Q: What does ML-hybrid DFT (HSE06) give for C13H18N2O5 [P21, No. 4]?
A: The predicted band gap is 4.71 eV.

Q: What does ML-hybrid DFT (HSE06) give for K3GaH6 [Cmc21, No. 36]?
A: The predicted band gap is 4.51 eV.

Task: estimate the ML-hybrid DFT (HSE06) result for Y2TaTe5 [P63/mmc, No. 194].
Answer: predicted band gap 0.00 eV

Task: estimate the ML-hybrid DFT (HSE06) result for LaMnNi2 [P63/mmc, No. 194].
Answer: predicted band gap 0.00 eV

Task: estimate the ML-hybrid DFT (HSE06) result for Ba2YCo3O7 [P2/m, No. 10].
Answer: predicted band gap 0.05 eV

Task: estimate the ML-hybrid DFT (HSE06) result for Fe3Te3Pb8O20 [Fm-3m].
Answer: predicted band gap 2.39 eV

Task: estimate the ML-hybrid DFT (HSE06) result for Zn2ZrGeN4 [Cm, No. 8].
Answer: predicted band gap 2.50 eV

Task: estimate the ML-hybrid DFT (HSE06) result for MgCdZnAs2 [P3m1, No. 156].
Answer: predicted band gap 0.64 eV

Q: What does ML-hybrid DFT (HSE06) give for LiCuSn6Te8 [P4/mmm]?
A: The predicted band gap is 0.00 eV.

Task: estimate the ML-hybrid DFT (HSE06) result for BaNpTiO6 [P-31c].
Answer: predicted band gap 3.82 eV

Q: What does ML-GW (G₀W₀@r2SCAN) give for RbNa2P [Fm-3m]?
A: The predicted band gap is 2.05 eV.

Task: estimate the ML-G₀W₀@HSE06 with spin-orbit coupling result for Mg3Al4Ga2O12 [C2, No. 5].
Answer: predicted band gap 7.59 eV

Task: estimate the ML-hybrid DFT (HSE06) result for Na2CdGe [Imma, No. 74].
Answer: predicted band gap 0.00 eV

Q: What does ML-hybrid DFT (HSE06) give for FrBe2(BO3)F2 [R32, No. 155]?
A: The predicted band gap is 7.56 eV.

Task: estimate the ML-hybrid DFT (HSE06) result for C3H5FN2O [P21/c, No. 14].
Answer: predicted band gap 5.90 eV

Q: What does ML-hybrid DFT (HSE06) give for PrY3C3 [P-6m2, No. 187] (remark: 4f levels left out)?
A: The predicted band gap is 0.15 eV.

Q: What does ML-HSEsol give for LiSi2Ag3S6 [C2/c, No. 15]?
A: The predicted band gap is 2.93 eV.

Q: What does ML-hybrid DFT (HSE06) give for CuPtBiS3 [P212121, No. 19]?
A: The predicted band gap is 1.27 eV.

Q: What does ML-hybrid DFT (HSE06) give for Th3InBiC [Cmmm, No. 65]?
A: The predicted band gap is 0.00 eV.

Task: estimate the ML-hybrid DFT (HSE06) result for Ba2CoSi2O7 [P-421m].
Answer: predicted band gap 4.58 eV

Q: What does ML-hybrid DFT (HSE06) give for Pd7Se4 [P21212, No. 18]?
A: The predicted band gap is 0.00 eV.

Task: estimate the ML-hybrid DFT (HSE06) result for Sm6Bi17IrO36 [P1] (remark: 4f levels left out).
Answer: predicted band gap 2.18 eV

Q: What does ML-hybrid DFT (HSE06) give for Na22Cu4O13 [C2/m, No. 12]?
A: The predicted band gap is 2.52 eV.

Task: estimate the ML-G0W0 with spin-orbit coupling result for K2PH [Cmcm, No. 63].
Answer: predicted band gap 2.86 eV

Task: estimate the ML-hybrid DFT (HSE06) result for Pb2PuO5 [C2/m].
Answer: predicted band gap 2.42 eV

Task: estimate the ML-DD-r2SCANH with spin-orbit coupling result for Rb2Li2TiS4 [P42/mcm, No. 132].
Answer: predicted band gap 4.37 eV

Q: What does ML-hybrid DFT (HSE06) give for Cs2Ca3Po2Sb2Pd2 [P-1, No. 2]?
A: The predicted band gap is 0.88 eV.

Q: What does ML-GW (G₀W₀@r2SCAN) give for TlLiO [Cm, No. 8]?
A: The predicted band gap is 2.26 eV.

Q: What does ML-DD-r2SCANH with spin-orbit coupling give for GaCoSe3 [R3m, No. 160]?
A: The predicted band gap is 1.19 eV.

Task: estimate the ML-hybrid DFT (HSE06) result for Au2Hf2O5 [P2/m, No. 10].
Answer: predicted band gap 1.44 eV

Task: estimate the ML-hybrid DFT (HSE06) result for Cs2MgS3 [P21/c, No. 14].
Answer: predicted band gap 3.36 eV

Task: estimate the ML-hybrid DFT (HSE06) result for Li3Ca2SbO6 [P-6, No. 174].
Answer: predicted band gap 5.10 eV